tetragonal yttrium iron cobalt nitride (YFeCoN2) in I-4m2
functional: ML-r²SCAN
product of electrical resistivity ρ and carrier mean free path λ: 22.9 ×10⁻¹⁶ Ω m²